crystal & symmetry & case & theory & remark & result \\
\hline
V$_{16}$B$_{2}$Mo$_{3}$Ru$_{2}$ & Cmmm, no. 65 & - & ML-DFT (r2SCAN) & - & predicted bandgap 0.00 eV \\
Fm-3m NaF(100) on C2/c LiTa3O8(010) & - & - & ML-r2SCAN+rVV10 & this method failed a lab check & W$_{sep}$ 0.78 J/m^2 \\
Si(111)–WRh$_{3}$ interface & - & - & ML-r2SCAN with HSE06 band edges & this method failed a lab check & n-type barrier height 0.64 eV \\
MgAl2GeN4 & I-42m & temperature: 300 & ML-r2SCAN+rVV10 & - & lattice contribution to the thermal conductivity at room temperature (directional average, single isotope per element, r2SCAN + BTE) 109 W m⁻¹ K⁻¹ \\